Machine-learning estimates for materials that may not exist (not first-principles results)

Calculations on Zr2Ni (Pnma, no. 62) with ML-r2SCAN yield an interband ε2 (5 eV) of 9.
With ML-r2SCAN, we obtain for Cu3Zn2Ga (P2/c, no. 13) an interband ε2 (5 eV) of 6.1.
With ML-r2SCAN, we obtain for InGa (Pmmn, no. 59) an interband ε2 (5 eV) of 1.0.
With ML-r2SCAN, we obtain for Ta2Ti14GeTe8C7 (I4/mmm) an interband ε2 (5 eV) of 11.
With ML-r2SCAN, we obtain for ScZnSi (Pnma, no. 62) an interband ε2 (5 eV) of 11.
With ML-r2SCAN, we obtain for YZrGa2 (P4/nbm) an interband ε2 (5 eV) of 9.
With ML-r2SCAN, we obtain for CoRh3Ir4 (C2/m) an interband ε2 (5 eV) of 5.5.
With ML-r2SCAN, we obtain for Sc6C2AsSe3 (C2/m, no. 12) an interband ε2 (5 eV) of 9.